Estimates, from a fitted model

For each compound: ML-estimated a lattice parameter [angstroms]; ML-estimated average atomic volume [Å³ per atom]; ML-estimated enthalpy of formation [eV/atom]
Mn3Cu9Zr2P7 (P-6, no. 174) | 9.32 13.80 -0.53
Zn0.29Fe0.71Cu2GeSe4 (I-42m, no. 121) | 5.708 21.7 -0.36
R-3c Sr3LaRhO6 | 9.31 14.78 -2.82
FeSb2S6 (P42/mnm, no. 136) | 6.174 21.2 -0.31
Ce0.77La0.23B6 (Pm-3m, no. 221) | 4.360 10.24 -0.56
Sr2CoSe2O7 (P-421m, no. 113) | 7.46 15.07 -1.97
PdTe0.36Bi0.64 (P63/mmc, no. 194) | 4.864 21.3 -0.38
Mg2NBr (R-3m, no. 166) | 3.402 15.47 -1.28
Cd2Si (Fm-3m, no. 225) | 6.54 21.9 0.03
ErNi2SbO6 (Fm-3m, no. 225) | 6.019 11.16 -2.11
LiCdGaF6 (P-31c, no. 163) | 4.883 11.85 -2.85
CoAgS0.64O1.42 (P63/mmc, no. 194) | 3.313 13.08 -0.85
YbBi2FO4 (P4/mmm, no. 123) | 4.046 14.71 -2.36
LaSn1.7Pb1.3 (Pm-3m, no. 221) | 4.619 28.6 -0.60
KNaSmTaO5 (P4/nmm, no. 129) | 6.174 15.08 -3.02
I4/mmm Gd(MnAs)2 | 4.092 20.2 -0.83
Co4SiC4 (P63mc, no. 186) | 5.378 9.21 0.04
In2AsSb8 (P4/mmm, no. 123) | 4.473 28.6 -0.05
Sr5Pb3 (I4/mcm, no. 140) | 8.92 37.9 -0.60
Mn2B3Co7 (P6/mmm, no. 191) | 6.84 9.65 -0.26
TbTlTe (P-62m, no. 189) | 5.370 28.8 -1.03
P4/nmm Zr0.6Hf0.4Si0.5As0.7Te0.8 | 3.834 22.1 -0.96
Ti0.81V0.19S (P63/mmc, no. 194) | 3.805 15.04 -1.45
Na3TeCl (Pm-3m, no. 221) | 5.052 26.5 -1.45
Cu4.03Ni4.03Pd1.794Sn3.146 (P63/m, no. 176) | 6.057 13.84 -0.26
NdGaPt (P-62m, no. 189) | 7.13 20.5 -1.04
Sn0.75Pb0.25O (P4/nmm, no. 129) | 4.516 18.31 -1.43
Ca3TmRu2O9 (P63/mmc, no. 194) | 6.58 12.25 -2.58
Rb2CuBr2Cl2O6 (I41/amd, no. 141) | 8.04 20.6 -0.76
P63/mmc Li2RhGe | 5.718 13.39 -0.54
Eu2PCl (R-3m, no. 166) | 4.543 28.6 -1.99
Mg4Co7As6 (Im-3m, no. 229) | 7.50 14.18 -0.39